## P4/mmm TiAl(110) on Pnnm PtO2(010)
ML-r2SCAN+rVV10 with HSE06 band edges results
remark: this method failed a lab check
electron barrier: 0.83 eV

## Fm-3m LaTe(100) on Pnma YAlO3(001), fit 2
ML-r2SCAN+rVV10 with HSE06 band edges results
remark: this method failed a lab check
electron barrier: 2.56 eV